Estimated by a model fitted to DFT

compound; symmetry; case; theory; result
HfO2; Pca21; Lu on Hf's site next to interstitial C; ML-predicted HSE06; binding energy of the complex (isolated defects minus complex) for (Lu_Hf-Cᵢ)¹⁻ formed from Lu_Hf¹⁻ + Cᵢ⁰ 0.29 eV
GaN (gallium(III) nitride); -; Zn_Ga–Zr_Ga pair; ML-HSE06; binding energy of the complex (isolated defects minus complex) for (Zn_Ga-Zr_Ga)⁰ formed from Zn_Ga¹⁻ + Zr_Ga¹⁺ 0.57 eV
m-zirconium oxide; -; Ge_Zr–P_O pair; ML-predicted HSE06; binding energy of the complex (isolated defects minus complex) for (Ge_Zr-P_O)³⁻ formed from Ge_Zr²⁻ + P_O¹⁻ 0.11 eV
CaF2; Fm-3m; Sn on Ca's site next to interstitial N; ML-predicted HSE06; binding energy of the complex (isolated defects minus complex) for (Sn_Ca-Nᵢ)⁴⁺ formed from Sn_Ca²⁺ + Nᵢ²⁺ -1.19 eV
ZnO (zinc(II) oxide); -; N_O–Sr_Zn pair; estimated HSE06; binding energy of the complex (isolated defects minus complex) for neutral pair from neutral constituents 0.11 eV
GaAs (gallium(III) arsenide); -; Beᵢ–Liᵢ pair; ML-predicted HSE06; binding energy of the complex (isolated defects minus complex) for (Beᵢ-Liᵢ)³⁺ formed from Beᵢ²⁺ + Liᵢ¹⁺ -0.57 eV
bixbyite indium sesquioxide; -; Be_In–La_In pair; ML-HSE06; binding energy of the complex (isolated defects minus complex) for Fermi level at the conduction band minimum 0.39 eV
GaSb (gallium antimonide); -; Mg_Ga–Gaᵢ pair; surrogate HSE06; binding energy of the complex (isolated defects minus complex) for neutral pair from neutral constituents 1.26 eV
InGaZnO4; P2/m; As on Ga's site next to Ga on Zn's site, an ordered alloy; ML-predicted HSE06; binding energy of the complex (isolated defects minus complex) for Fermi level in the middle of the gap -0.69 eV
molybdenite (molybdenum(IV) sulfide); No. 194; I_S–Se_S pair; ML-predicted HSE06; binding energy of the complex (isolated defects minus complex) for neutral pair from neutral constituents -0.08 eV
α-quartz SiO2; P3221; Sn on Si's site next to interstitial Fe; surrogate HSE06; binding energy of the complex (isolated defects minus complex) for (Sn_Si-Feᵢ)¹⁺ formed from Sn_Si⁰ + Feᵢ¹⁺ 0.32 eV
4H-silicon carbide; -; Mg_C–N_C pair; surrogate HSE06; binding energy of the complex (isolated defects minus complex) for neutral pair from neutral constituents 2.73 eV
cubic Sc2O3; Ia-3; Li on Sc's site next to Nb on Sc's site; ML-predicted HSE06; binding energy of the complex (isolated defects minus complex) for (Li_Sc-Nb_Sc)²⁻ formed from Li_Sc²⁻ + Nb_Sc⁰ 0.17 eV
rhombohedral LaAlO3; R-3c; Ca on La's site next to Mo on La's site; surrogate HSE06; binding energy of the complex (isolated defects minus complex) for (Ca_La-Mo_La)²⁺ formed from Ca_La¹⁻ + Mo_La³⁺ 0.5 eV
A-lanthanum(III) oxide; -; C_La–Y_La pair; ML-estimated HSE06; binding energy of the complex (isolated defects minus complex) for Fermi level in the middle of the gap 0.38 eV
Si (silicon); -; Bi_Si–Crᵢ pair; ML-predicted HSE06; binding energy of the complex (isolated defects minus complex) for (Bi_Si-Crᵢ)²⁺ formed from Bi_Si¹⁺ + Crᵢ¹⁺ -0.31 eV
zinc-blende BN; -; S on N's site next to Zn on B's site; ML-predicted HSE06; binding energy of the complex (isolated defects minus complex) for neutral pair from neutral constituents 5.62 eV
Ge (germanium); -; Y_Ge–Kᵢ pair; ML-estimated HSE06; binding energy of the complex (isolated defects minus complex) for (Y_Ge-Kᵢ)⁰ formed from Y_Ge¹⁻ + Kᵢ¹⁺ 0.45 eV
rutile SnO2; P42/mnm; C on O's site next to W on Sn's site; ML-HSE06; binding energy of the complex (isolated defects minus complex) for (C_O-W_Sn)¹⁺ formed from C_O¹⁻ + W_Sn²⁺ 1.96 eV
alpha-aluminium oxide; No. 167; Fe_Al–Ga_O pair; surrogate HSE06; binding energy of the complex (isolated defects minus complex) for Fermi level in the middle of the gap 1.83 eV
cubic C (carbon); No. 227; Si_C–Clᵢ pair; estimated HSE06; binding energy of the complex (isolated defects minus complex) for Fermi level at the valence band maximum 0.32 eV
HfZrO4; Pc; vacancy of Hf next to interstitial K, an ordered alloy; ML-predicted HSE06; binding energy of the complex (isolated defects minus complex) for (V_Hf-Kᵢ)⁰ formed from V_Hf¹⁻ + Kᵢ¹⁺ 2 eV
hafnon (hafnium orthosilicate); -; Ni_Hf–Sn_Hf pair; ML-HSE06; binding energy of the complex (isolated defects minus complex) for (Ni_Hf-Sn_Hf)⁵⁻ formed from Ni_Hf³⁻ + Sn_Hf²⁻ -1.28 eV
AlN (aluminum nitride); -; Fe_Al–Alᵢ pair; estimated HSE06; binding energy of the complex (isolated defects minus complex) for (Fe_Al-Alᵢ)²⁺ formed from Fe_Al⁰ + Alᵢ²⁺ 2.81 eV
2H-tungsten diselenide; -; Li_W–Nb_W pair; surrogate HSE06; binding energy of the complex (isolated defects minus complex) for (Li_W-Nb_W)²⁻ formed from Li_W¹⁻ + Nb_W¹⁻ -0.11 eV
monoclinic gallia; -; Zr_Ga–Cᵢ pair; surrogate HSE06; binding energy of the complex (isolated defects minus complex) for Fermi level at the conduction band minimum 0.25 eV
tetragonal ZrSiO₄ (zirconium orthosilicate); No. 141; As_O–Fᵢ pair; surrogate HSE06; binding energy of the complex (isolated defects minus complex) for (As_O-Fᵢ)⁰ formed from As_O¹⁺ + Fᵢ¹⁻ 1.79 eV